1. melt-quenched amorphous Sc31In30Sb20Te19 (at.%): ML-r²SCAN+rVV10 (remark: a learned potential made the glass) formation energy -0.48 eV per atom
2. orthorhombic Ti3B4(001)/tetragonal Cu2ZnGeS4(001): ML-r²SCAN+rVV10 with HSE06 band edges (remark: this method failed a lab check) n-type Schottky barrier height 0.74 eV
3. SnLa2O4 [C2/c]: ML-HSE06 electronic contribution to the dielectric constant 4.82
4. Y2V2Zn4Cd15Au15 [P1]: ML-r²SCAN predicted bandgap energy 0.00 eV
5. melt-quenched amorphous In7Ge27Te66 (at.%): ML-r²SCAN with HSE06's shift (remark: a learned potential made the glass; this method failed a lab check) predicted E_g (Tauc) 0.54 eV
6. Ga2AsSb channel with an a-Ta0.8Nb0.2O1.52N0.65 dielectric: ML-r²SCAN with hybrid band edges (remark: a learned potential made the glass; this method failed a lab check) conduction band discontinuity ΔE_c (positive if higher in Ta0.8Nb0.2O1.52N0.65) 0.96 eV
7. crystalline Hf3ScN4 on a-HfO2, with 2 interfacial O atoms per nm²: ML-r²SCAN (remark: a learned potential made the glass; this method failed a lab check) Φ_m,eff 3.63 eV
8. zinc sulfide [P3m1], substitutional Li on the Zn site (Li_Zn): ML-r²SCAN with HSE06 band edges (remark: further charges may be stable) (0/-1) acceptor level above the valence band 0.29 eV
9. Y5Ni2 (11-1) [C2/c]: ML-r²SCAN electron work function 3.00 eV
10. Ag8Sn4Sc3MoF28 [Pm]: ML-r²SCAN bulk elastic modulus 37.5 GPa
11. beryllium hydride [Pnma], H vacancy (V_H): ML-DD-RSH-CAM (remark: further charges may be stable) (+1/0) donor level above the valence band 4.75 eV
12. Ba2Sm2ZnPtO8 [Pnma]: ML-r²SCAN effective hole mass 2.81 m_0
13. Y2MgSn2 [P4/mbm]: ML-r²SCAN bulk elastic modulus 66 GPa
14. β-Al0.5In0.25Ga1.25O3/β-Al1.5In0.25Ga0.25O3 heterojunction on β-Al1.25In0.5Ga0.25O3(010): an ML model of a dielectric-dependent hybrid with spin–orbit coupling (remark: this method failed a lab check) valence band discontinuity ΔE_v (positive if higher in β-Al0.5In0.25Ga1.25O3) 0.31 eV
15. crystalline Ta3Zr on amorphous Al2O3: ML-r²SCAN (remark: a learned potential made the glass) unrelaxed work of adhesion 3.46 J m⁻²
16. Sc11Ge3Te2C2 (111) [Pm-3m]: ML-r²SCAN+rVV10 electron work function 3.76 eV
17. Sm3Er3BeCr2S13 [P6_3], substitutional Ge on the S site (Ge_S): ML-r²SCAN with HSE06 band edges (remark: further charges may be stable; 4f levels left out) (0/-1) acceptor level above the valence band 1.37 eV
18. Fe2Co5Cu6Ni6 [P-62m]: ML-r²SCAN shear modulus μ 77 GPa
19. Ge9Te14As15P [R-3m]: ML-r²SCAN+rVV10 shear modulus μ 28.4 GPa
20. amorphous Sr66Al21Si13 oxide: ML-r²SCAN with HSE06's shift (remark: a learned potential made the glass; this method failed a lab check) predicted E_g (Tauc) 4.74 eV
21. Rh4Ga [I4/m], Rh vacancy hopping, path: the easiest: ML-r²SCAN on a learned potential's paths migration barrier E_m 1.54 eV
22. MgMn2AlGe2 [P4mm], neutral Mg vacancy (V_Mg), magnesium chemical potential at its upper limit: ML-r²SCAN defect formation enthalpy ΔH_f 1.32 eV
23. Cs2K5Mg2H11 [I-4]: ML-r²SCAN+rVV10 electron effective mass m* 0.69 m_0
24. NiRuP [F-43m], (111) surface: ML-RPBE energy of nitrogen adsorption with the revised Perdew–Burke–Ernzerhof (RPBE) functional 0.80 eV